Rough figures, taken from calculations and perturbed at random.

Modelling Ga in place of Ge or Si at the interface of Si0.75Ge0.25 on Si(001) (1.69×10¹⁴ per cm²) (remark: the alloy is an ordered stand-in) with approximate r2SCAN, one finds that the energy of the substitutional solute deep inside the Si region, relative to the primary interface site is about 0.16 eV.
In the approximate r2SCAN description of Pb in place of Ge at the interface of GaAs on Ge(001) (1.55×10¹⁴ per cm²), the E(Ge site, 7th Ge atomic layer) − E(main interface site) is about 0.26 eV.
Using approximate r2SCAN, we find that the energy on the substitutional site in the fourth atomic layer of Ge relative to the main interface site for selenium occupying the germanium site at the interface of GaAs grown on (110)-oriented germanium (2D concentration of 1.46×10¹⁴ atoms per cm²) is 0.3 eV.
The short answer is that the approximate r2SCAN energy of the substitutional solute deep inside the Ge region, relative to the primary interface site for aluminum occupying the germanium site at the interface of GaAs grown on (001)-oriented germanium (2D concentration of 1.55×10¹⁴ atoms per cm²) is about 0.67 eV.
At the approximate HSE06 level, the substitutional impurity energy on the gallium site in the bulk region of GaN, referenced to the principal interface site for Mg_Al or Mg_Ga at the AlN/GaN(0001) interface (2D concentration of 2.85×10¹⁴ atoms per cm²) is 0.07 eV.
If you need the energy of the impurity replacing Ga in the third atomic layer of GaN with respect to the main interface site for Zn_Al or Zn_Ga at the AlN/GaN(0001) interface (2D concentration of 2.85×10¹⁴ atoms per cm²), approximate r2SCAN gives about 0.0 eV.
Property: relative energy of the interface interstitial (main interface site as zero); system: interfacial O_i in Si0.5Ge0.5/Ge(001) (2D concentration of 1.55×10¹⁴ atoms per cm²) (remark: the alloy is an ordered stand-in); approximate HSE06 value: about 0.0 eV.
In the case of Si_Ga or Si_In at the In0.5Ga0.5P/GaAs(001) interface (2D concentration of 1.56×10¹⁴ atoms per cm²), the substitutional impurity energy on the indium site in the bulk region of In0.5Ga0.5P, referenced to the principal interface site from approximate r2SCAN is -0.13 eV.
We consider Sb_As or Sb_P at the In0.5Ga0.5As/InP(001) interface (2D concentration of 1.43×10¹⁴ atoms per cm²), for which the approximate HSE06 substitutional impurity energy on the arsenic site in the bulk region of In0.5Ga0.5As, referenced to the principal interface site is about -0.02 eV.
Note that the approximate HSE06 energy change on moving the impurity from the main interface site to the Ge site in the second atomic layer of Si0.5Ge0.5 for Bi substituting for Ge or Si at the interface between Si0.5Ge0.5 and the Ge(001) substrate (2D concentration of 1.55×10¹⁴ atoms per cm²) (remark: the alloy is an ordered stand-in) is 0.0 eV.
The approximate r2SCAN value of the energy of the substitutional solute deep inside the Si region, relative to the primary interface site for the Si0.5Ge0.5/Si(001) heterostructure with an interfacial Ge or Si atom replaced by Zn (2D concentration of 1.69×10¹⁴ atoms per cm²) (remark: the alloy is an ordered stand-in) is 0.40 eV.
For the Al0.25Ga0.75As/GaAs(001) heterojunction with an interfacial Sb_As defect (2D concentration of 1.56×10¹⁴ atoms per cm²), the substitutional impurity energy on the arsenic site in the bulk region of Al0.25Ga0.75As, referenced to the principal interface site at the approximate r2SCAN level of theory is 0.09 eV.
Estimated energy of the impurity replacing P in the third atomic layer of In0.5Ga0.5P with respect to the main interface site for the In0.5Al0.5P/In0.5Ga0.5P(001) heterojunction with an interfacial N_P defect (2D concentration of 1.55×10¹⁴ atoms per cm²) (approximate r2SCAN): about 0.63 eV.
Approximate HSE06 predicts the energy of the substitutional solute deep inside the Ge region, relative to the primary interface site for phosphorus occupying the germanium site at the interface of GaAs grown on (001)-oriented germanium (2D concentration of 1.55×10¹⁴ atoms per cm²) to be 0.12 eV.
What does approximate r2SCAN give for the energy change on moving the impurity from the main interface site to the Ge site in the second atomic layer of Si0.5Ge0.5 of S substituting for Ge or Si at the interface between Si0.5Ge0.5 and the Ge(001) substrate (2D concentration of 1.55×10¹⁴ atoms per cm²) (remark: the alloy is an ordered stand-in)? about 0.0 eV.
What does approximate r2SCAN give for the energy at the substitutional site in the third Ge atomic layer relative to the main interface site of phosphorus occupying the germanium site at the interface of GaAs grown on (001)-oriented germanium (2D concentration of 1.55×10¹⁴ atoms per cm²)? 0.21 eV.
The predicted energy at the substitutional site in the third Si atomic layer relative to the main interface site for the Si0.5Ge0.5/Si(110) heterostructure with an interfacial Ge or Si atom replaced by Mg (2D concentration of 1.19×10¹⁴ atoms per cm²) (remark: another sort of site lies lower; the alloy is an ordered stand-in), using approximate r2SCAN, is about 0.45 eV.
